Ti₆Ge₂As (space group P6̄2m, #189)
functional: ML-r2SCAN
predicted E_gap: 0.00 eV

RhMgGa2 (space group Cmme)
functional: ML-r²SCAN+rVV10
predicted E_gap: 0.00 eV